# Output of a DFT surrogate for materials that may not exist (not simulated directly)

According to ML-DFT (r2SCAN), Ta2Ge3Sb (Pmma) has a bulk modulus of 143 GPa.
According to ML-r2SCAN+rVV10, amorphous Ni71B29 oxynitride with 68% N (remark: a learned potential made the glass) has a Young's modulus of 107 GPa.
According to ML-DFT (r2SCAN), trigonal Na2TeOsS2O4 (P-3m1) has a mean electron effective mass of 2.19 electron masses.
According to ML-DFT (r2SCAN), glassy W0.54Fe0.29Ir0.17 (remark: a learned potential made the glass) has a density of 16.07 g/cm³.
According to ML-DFT (r2SCAN), the (112) face of tetragonal ordered K0.5Na1.5MgV2O7 (P-4m2) has an ionization potential of 6.18 eV.
At the ML-r2SCAN+rVV10 level, orthorhombic HfZr4Si4Sn3O24 (Pna2_1) shows a mean electron effective mass of 0.78 electron masses.
According to ML-hybrid DFT (HSE06), rhombohedral ordered NaTa0.5Nb0.5O3 (R3m) has a predicted band gap of 4.04 eV.
According to ML-r2SCAN with hybrid band edges, amorphous Ba0.5Ti0.5O1.29N0.14 on GaN (remark: a learned potential made the glass; this method failed a lab check) has an electron barrier of 1.68 eV.
At the ML-DFT (r2SCAN) level, Tb2Au2In (P4/mbm) shows a shear modulus of 33.8 GPa.
According to ML-r2SCAN+rVV10 with HSE06 band edges, a P2O5(100) (Pnma)/GaSe(0001) (P6_3/mmc) stack has a valence offset (film less substrate) of -5.75 eV.
At the ML-DFT (r2SCAN) level, tetragonal calcium lanthanum carbide (CaLaC4) (P4/mmm) shows a predicted band gap of 0.00 eV.
According to ML-PBEsol with spin–orbit coupling, hexagonal yttrium platinum silicide (YPtSi) (P-62m) has a resistivity at 300 K of 47 μΩ cm.
At the ML-hybrid DFT (HSE06) level, a Li_Be center in tetragonal BeZnSi2As4 (I-4) (remark: further charges may be stable) shows a transition level above valence band (0/-1) of 0.04 eV.
At the ML-DFT (r2SCAN) level, the (10-14) surface of LuW(PO4)3 (R3c) shows an ionization potential of 7.48 eV.
According to ML-hybrid DFT (HSE06), orthorhombic cobalt platinum boride (CoPtB) (Fdd2) has a predicted band gap of 0.00 eV.
At the ML-hybrid DFT (HSE06) level, As0.64Te0.11Se0.25 glass (remark: a learned potential made the glass) shows a predicted gap without tail states of 1.73 eV.
According to ML-r2SCAN with hybrid band edges, an a-Y0.6Nb0.4O1.16N0.5/Ge7Sn gate stack (remark: a learned potential made the glass; this method failed a lab check) has an electron barrier of 1.92 eV.
At the ML-r2SCAN+rVV10 level, the IrTe2/1L-ZrS2 junction shows a unrelaxed work of separation of 0.28 J/m².
According to ML-HSE06 with spin–orbit coupling, the interface of InxGa1−xAs (x = 0.5) with MgSe, coherently strained to (001)-oriented InP (remark: this method failed a lab check) has an electron barrier from the first layer into the second of 1.02 eV.
According to ML-r2SCAN+U, orthorhombic NaNiPO4 (Pnma) has a bulk modulus of 108 GPa.
At the ML-hybrid DFT (HSE06) level, triclinic P3Ru4SeS12 (P-1) shows a predicted band gap of 0.65 eV.
At the ML-DFT (r2SCAN) level, orthorhombic Ba3Al2Zn16Ni2As3 (Cmcm) shows a predicted band gap of 0.00 eV.
According to ML-r2SCAN and r2SCAN+rVV10, monoclinic RaSb2O4 (C2/m) has an electronic permittivity of 4.07.
According to ML-r2SCAN+rVV10, a neutral Mg vacancy in Mg2Sb (I4/mmm) (Mg-rich) has a formation energy of -0.09 eV.